Surrogate-model predictions

Task: estimate the surrogate r2SCAN result for the Sn_C-V_C pair carrying total charge +1 in 4H-SiC.
Answer: migration energy 6.37 eV